Estimates, from a fitted model

Columns: ML-estimated bulk modulus B [gigapascals]; ML-estimated thermal conductivity [W/(m K)]; ML-estimated highest phonon frequency [cm^-1]
EuMnGe₃ | 65, 4.22, 270
As₄N | 37.0, 4.98, 653
MgSeO4 | 62, 5.2, 976
ZnN2 | 80, 7.4, 1683
Rh₂SO₆ | 119, 7.8, 1094
K2Ca(TiO3)2 | 84, 2.28, 822
La₀.₅Eu₀.₅ | 16.3, 8.6, 98.6
SrDy₂Ga₂O₇ (space group I4/mmm) | 166, 3.14, 725
Au₀.₁Pd₀.₉Te₂ (space group P3̄m1) | 63, 16.3, 185
Rb₂EuPd₃Se₅ | 28.5, 0.89, 252
Rb2SF6 | 16.2, 0.88, 654
Mg0.97Pb0.03 | 35.8, 68, 270
Sc₀.₈₅Zr₀.₄F₃.₁₅ | 72, 3.11, 580
W₀.₈Tc₀.₂ | 322, 44.6, 224
TiTeO4 | 70, 1.41, 875
CdNi₂P | 134, 22.2, 384